NaLiY2F8 (Cmcm) by ML-r2SCAN → ΔH$_f$ -3.88 eV atom⁻¹
La$_4$Au$_2$N (#139) by ML-LDA → ΔH$_f$ -0.92 eV atom⁻¹
CaZrInPtN$_2$ (#15) by ML-r2SCAN → ΔH$_f$ -1.19 eV atom⁻¹
monoclinic AgO8S2Sn (C2/m) by ML-r2SCAN+rVV10 → ΔH$_f$ -1.29 eV atom⁻¹
Y$_9$Mg$_5$Co$_4$ (#123) by ML-r2SCAN → ΔH$_f$ -0.08 eV atom⁻¹
ZrMnMo (#107) by ML-r2SCAN → ΔH$_f$ 0.05 eV atom⁻¹
ZnBe$_2$Te$_3$ (#5) by ML-r2SCAN+rVV10 → ΔH$_f$ -0.46 eV atom⁻¹
Li$_3$Pd$_2$H$_4$ (#139) by ML-r2SCAN → ΔH$_f$ -0.40 eV atom⁻¹